Calculated results with some random noise added

Q: What does approximate DFT (r2SCAN) give for migration of the Fe_Ga–V_Ga pair in zinc-blende GaAs (No. 216) (triply negative, unpaired electrons: 5)?
A: The migration barrier for 3D diffusion is 2.06 eV.